Compound  Space group  System  Functional  Remark  Transition level above valence band (0/-1) [eV]
SnZrO$_4$  No. 65  V$_{\mathrm{O}}$ defect  ML-DD-RSH-CAM  further charges may be stable  5.03
(H$_3$O)NO$_3$ (nitric acid monohydrate)  No. 148  V$_{\mathrm{H}}$ defect  ML-hybrid DFT (HSE06)  further charges may be stable  2.91